ML estimates (not first-principles results):

[ML-r²SCAN+rVV10] Fm-3m CdO(100) on Ima2 Sr2In2O5(100) (remark: this method failed a lab check): work of separation = 1.5 J/m^2
[ML-r²SCAN] (100) tetragonal RbNbV₂O₈ surface in No. 123: surface energy per unit area = 0.5 J/m^2
[ML-r²SCAN] Dy2Sc3Hg2O9 in P1: G-modulus = 52 GPa
[ML-r²SCAN+rVV10] Hg5Te4Se in R3m, (0001) surface: work function = 5.1 eV
[ML-r²SCAN+U] orthorhombic MgAs₂O₆ in No. 38 (remark: without LO-TO splitting): highest Γ-point phonon frequency = 897 1/cm
[ML-r²SCAN] monoclinic Ba₃MgHgF₁₀ in No. 6: electronic dielectric constant = 2.5
[ML-r²SCAN with HSE06 band edges] monoclinic Sr₁₂Hf₃SeO₂₁ in No. 14, point defect F_O (remark: further charges may be stable): transition level ε(+/0) measured from the VBM = 3.1 eV
[ML-r²SCAN] Ca4Ta2O9 in P-3c1: electronic dielectric constant = 3.6
[ML-r²SCAN] monoclinic Sc₈RuSi₇O₂₈ in No. 8: hole mass = 19 mₑ
[ML-r²SCAN] amorphous La54Sb46 oxynitride with 40% N (remark: a learned potential made the glass): estimated bandgap with tail states = 2.3 eV
[ML-r²SCAN] Sc2Tc3Ge in P63/mmc, Sc and Ge on each other's sites, charge: 0: energy required to interchange two atoms on nearby lattice sites = 1.5 eV
[ML-r²SCAN with HSE06 band edges] monoclinic magnesium molybdate in No. 12, point defect Ta_Mo (remark: further charges may be stable): transition level ε(0/-) measured from the VBM = 1.8 eV
[ML-r²SCAN+rVV10 with HSE06 band edges] ScB₂(112̄0) contact to cubic GeTe(100) (remark: this method failed a lab check): n-type Schottky barrier = 0.3 eV
[ML-r²SCAN] CoZr on amorphous HfSiO4 (remark: a learned potential made the glass): unrelaxed interfacial separation energy per unit area = 2.3 J/m^2
[ML-HSE06] orthorhombic Zr₁₅Ru₅S₁₆O₂₄ in No. 44: estimated energy gap = 1.2 eV
[ML-r²SCAN] tetragonal Al₈Fe₂₁Co₃S₄₈ in No. 139: G-modulus = 41 GPa